Rough figures, taken from calculations and perturbed at random

| Compound | Space group | System | Method | Remark | Result |
|---|---|---|---|---|---|
| wurtzite GaN | P63mc | B on Ga's site next to C on N's site | approximate HSE06 hybrid DFT | B_Ga–C_N(+3) has rearranged away from the named sites | (+3/0) defect level above the top of the valence band 0.7 eV |
| monoclinic ZrO2 | - | Ga atom occupying a Zr lattice site adjacent to a Nb atom occupying a Zr lattice site (GaZr–NbZr) | approximate HSE06 hybrid DFT | - | (-1/-2) defect level above the top of the valence band 4.27 eV |